Estimated by a model fitted to DFT

Task: estimate the ML-predicted r²SCAN+rVV10 result for tetragonal Mo5Ge3(110) on top of cubic K2SnCl6(110) (remark: this method failed a lab check: work of separation).
Answer: interfacial work of separation 1.5 J m⁻²

Task: estimate the ML-predicted r²SCAN+rVV10 result for rhombohedral AlF3(10-14) on top of cubic VFeSb(110).
Answer: interfacial work of separation 0.6 J m⁻²

Q: What does ML-predicted r²SCAN+rVV10 give for rhombohedral ZnPdF6(0001) on top of rhombohedral InF3(0001)?
A: The interfacial work of separation is 0.8 J m⁻².

Task: estimate the ML-predicted r²SCAN+rVV10 result for cubic Si(111) on top of cubic RbF(100).
Answer: interfacial work of separation 0.6 J m⁻²

Task: estimate the ML-predicted r²SCAN+rVV10 result for trigonal Co2AlSi2(0001) on top of cubic LaSn3(100).
Answer: interfacial work of separation 2.1 J m⁻²

Task: estimate the ML-predicted r²SCAN+rVV10 result for cubic K2O(110) on top of monoclinic As2Se3(010).
Answer: interfacial work of separation 0.5 J m⁻²

Q: What does ML-predicted r²SCAN+rVV10 give for Pnma LaCrO3(001) on R-3m RbLaO2(10-14)?
A: The interfacial work of separation is 0.9 J m⁻².

Q: What does ML-predicted r²SCAN+rVV10 give for cubic LaS(100) on top of orthorhombic CuSe2(010)?
A: The interfacial work of separation is 2 J m⁻².